# A fitted model's guesses for real and hypothetical materials

Task: estimate the ML-DFT-r2SCAN result for SrSIn2Ga in I4/mmm.
Answer: imaginary part of the interband dielectric function at 0.5 eV 15.0

Q: What does ML-DFT-r2SCAN give for UNi2Ge2 in I4/mmm?
A: The imaginary part of the interband dielectric function at 0.5 eV is 56.

Task: estimate the ML-DFT-r2SCAN result for Zn3TaPd2 in Cmmm.
Answer: imaginary part of the interband dielectric function at 0.5 eV 58

Q: What does ML-DFT-r2SCAN give for ZrNiP in Pnma?
A: The imaginary part of the interband dielectric function at 0.5 eV is 38.0.

Task: estimate the ML-DFT-r2SCAN result for Ag6Au in R-3.
Answer: imaginary part of the interband dielectric function at 0.5 eV 36.3

Task: estimate the ML-DFT-r2SCAN result for Ba2Au3PtSb4 in P-4m2.
Answer: imaginary part of the interband dielectric function at 0.5 eV 67

Q: What does ML-DFT-r2SCAN give for SrGa2Al in P4/mmm?
A: The imaginary part of the interband dielectric function at 0.5 eV is 48.

Task: estimate the ML-DFT-r2SCAN result for LaInGe in Cmcm.
Answer: imaginary part of the interband dielectric function at 0.5 eV 39.2

Task: estimate the ML-DFT-r2SCAN result for CrRh4Ir in Cmmm.
Answer: imaginary part of the interband dielectric function at 0.5 eV 141

Q: What does ML-DFT-r2SCAN give for Ca3Mg9Zn8Au12 in I-4?
A: The imaginary part of the interband dielectric function at 0.5 eV is 149.

Q: What does ML-DFT-r2SCAN give for YTaSi2As2 in P4mm?
A: The imaginary part of the interband dielectric function at 0.5 eV is 23.5.

Task: estimate the ML-DFT-r2SCAN result for Ta2Cr3Co in R-3m.
Answer: imaginary part of the interband dielectric function at 0.5 eV 68

Q: What does ML-DFT-r2SCAN give for Ca2Ni3Cu4 in Fmmm?
A: The imaginary part of the interband dielectric function at 0.5 eV is 72.

Task: estimate the ML-DFT-r2SCAN result for Rh5Pt4Ga4 in I4/m.
Answer: imaginary part of the interband dielectric function at 0.5 eV 103

Task: estimate the ML-DFT-r2SCAN result for Ti2Zr3 in P-6m2.
Answer: imaginary part of the interband dielectric function at 0.5 eV 70

Q: What does ML-DFT-r2SCAN give for Pt2AgSn in P-6m2?
A: The imaginary part of the interband dielectric function at 0.5 eV is 28.4.